Machine-learning estimates, not calculations

ML-predicted r2SCAN+rVV10 gives P63/mmc MnBi(10-10) on Fd-3m ZrMo2(110) a work of separation of 2.64 J/m².
ML-predicted r2SCAN+rVV10 predicts that a film of tetragonal AgLaOS(001) on cubic strontium fluoride (111) has a work of separation of 0.38 J/m².